All values below are estimates from a machine-learned model of what the named method would give, not calculations or measurements. Some random noise has been added.

We consider the Sb(0001)-on-B-type pentoxide-type Ta2O5(100) interface carrying 12.2 O atoms per square nanometre (remark: not checked against measurements), for which the ML-estimated r2SCAN relaxed film-substrate work of separation is about 0.05 J/m2.
When the interface between Pd(001) and MoC(10-10) (tungsten carbide structure) containing N at 1/2 monolayer coverage (remark: this method has passed no lab check, and failed one on pairs that react) is treated with ML-estimated r2SCAN+rVV10, the impurity-modified work of separation is 2.8 J/m².
For the bulk-to-interface transfer energy (dopant energy at the best interface site minus that in the semiconductor) for an interface between Ru and Ge(111) containing interstitial Al (remark: an idealized interface), the ML-estimated r2SCAN value is -2.5 eV.
ML-estimated HSE06 | rutile TiO2 with the Mg-on-Ti substitution sitting right next to the Cl_i defect (remark: all defects neutral) | defect-pair binding energy | 1.7 eV
With exchange and correlation described by ML-estimated r2SCAN, the bulk-to-interface transfer energy (dopant energy at the best interface site minus that in the semiconductor) for the Zn_i defect where NbB (relaxed from COD 1511254) meets Ge(111) (remark: an idealized interface) is about -1.63 eV.
ML-estimated r2SCAN puts the relaxed separation work for the In(101)/B-ended aluminium diboride-type VB2(0001) junction incorporating a sheet density of 5.8e14 P atoms per cm² (remark: not checked against measurements) at 0.80 J/m².
Turning to a defect pair in AlN with the Re_Al substitutional defect next to one Zr atom in an interstitial position, the ML-estimated HSE06 pair binding energy (neutral charge states, negative if unbound) amounts to about 2.5 eV.
Density functional theory with ML-estimated r2SCAN puts the segregation energy (dopant energy at the best interface site minus that inside the semiconductor) for interstitial Zn in the interfacial region of Li (bcc)/Si(001) (remark: an idealized interface) at -2.1 eV.
The ML-estimated HSE06 data give the defect-pair binding energy (all species neutral, positive for attraction) for the 1NN complex of interstitial Ti with Cl occupying one N site in GaN (P63mc) as -0.15 eV.
When Al3Sc(111) in contact with CaF2(111) (fluorite structure) across an interface containing 9.0 atoms/nm² of B (remark: not checked against measurements) is treated with ML-estimated r2SCAN, the work of separation after relaxation is 0.38 J/m².
ML-estimated r2SCAN bulk-to-interface segregation energy for the Si_Ge substitutional defect sitting between the Er5Si3 film and the Ge(111) surface (remark: an idealized interface): -0.2 eV.
The sequential binding energy (energy with which the preformed neutral cluster holds one further neutral interstitial) obtained with ML-estimated HSE06 for one Zn atom in an interstitial position attached to a vacancy decorated with two Te on adjacent substitutional sites in Ge is 3.04 eV.
For the segregation energy (negative when the best interface site is more stable than a site inside the semiconductor) of the Hf_i defect placed at the V3Ge (relaxed from COD 1538974)-on-Si(111) interface (remark: an idealized interface), ML-estimated r2SCAN yields -3.43 eV.
According to ML-estimated r2SCAN+rVV10, the work of separation for TiAl(101) deposited over N at a coverage of 2/3 ML on La2SiO5(-101) (X1 oxyorthosilicate structure) (remark: this method failed a lab check: a work of adhesion's change between two substrates) equals 0.96 J/m2.
The ML-estimated r2SCAN+rVV10 functional places the work of adhesion (energy per area to part the interface into relaxed surfaces, leaving the impurity where the energy is lower) for an interface holding Zr at an areal density of 5.8 nm^-2 between Pd(001) and PtCoO2(01-12) (delafossite structure) (remark: this method has passed no lab check, and failed one on pairs that react) at 3.79 J/m².
Method: ML-estimated r2SCAN; property: segregation energy (energy change on moving the dopant from inside the semiconductor to its most stable interface site); structure: the Sn-on-Si substitution at the Sc3Si5/Si(001) interface (remark: an idealized interface); value: -0.29 eV.
